Note: every value here is a machine-learned estimate of the named method's result; none was calculated or measured. Some random noise has been added.

For the association energy (neutral defects, positive means attraction) for a defect pair of F on a lattice site and a Hf interstitial defect (F_Si–Hf_i) in diamond cubic Si (Fd-3m, No. 227), the estimated HSE06 value is about 2.70 eV.
Estimated binding energy (positive if they attract) (between neutral defects) for F on Ge's site next to Nb on Ge's site in diamond-cubic Ge (Fd-3m) (estimated HSE06): about 2.3 eV.
Based on estimated HSE06, the binding energy E_b (neutral pair from neutral constituents, positive means attraction) for La on Si's site next to P on Ge's site in zinc-blende SiGe (F-43m, an ordered alloy) is estimated at 2.1 eV.
For Na_i–Ni_i in elemental silicon-I, we find the estimated HSE06 pair binding energy (positive if bound) for neutral pair from neutral constituents to be 0.76 eV.
At the estimated HSE06 level, the binding energy (positive if they attract) (between neutral defects) for the complex formed by La incorporated on the Ge sublattice and an interstitial N atom (La_Ge–Nᵢ) in zinc-blende Si₀.₅Ge₀.₅ (ordered alloy phase) is about 2.35 eV.
The estimated HSE06 data give the interstitial binding energy (relative to the existing neutral cluster and a distant neutral interstitial, positive if bound) for a dopant-vacancy complex of composition As4V in diamond cubic Si (Fd-3m) with the Ag_i defect attached as 3.0 eV.
Applied to the defect in Si-I made by adding an extra Au atom between lattice sites to the vacancy-centred Ge3V cluster, estimated HSE06 gives the interstitial detachment energy (cost of moving the added interstitial far from the cluster, all species neutral) as 4.8 eV.
Going by estimated HSE06, the binding energy for neutral defects (positive = bound) for nitrogen in an interstitial position paired with manganese in an interstitial position in zinc-blende Si₀.₅Ge₀.₅ (chemically ordered alloy) should be about 1.9 eV.
For the E_bind (energy released on pairing) for neutral pair from neutral constituents for a Ga–Pt defect pair (Ga_Si–Pt_i) in diamond cubic Si, the estimated HSE06 value is about 1.2 eV.
Estimated pairing energy for neutral pair from neutral constituents (energy released on pairing) for Cl on Ge's site next to P on Ge's site in diamond-cubic Ge (Fd-3m) (estimated HSE06): 1.1 eV.
Within the estimated HSE06 approximation, the full dissociation energy (cost of separating the cluster into a vacancy and individual dopants, all neutral) for the vacancy-dopant cluster P2CV in diamond cubic silicon (Fd3̄m, #227) takes the value about 3.8 eV.
For the (Fᵢ + Niᵢ) complex in zinc blende SiGe (ordered alloy phase), the estimated HSE06 binding energy Eb for neutral pair from neutral constituents (positive = bound) is 0.9 eV.
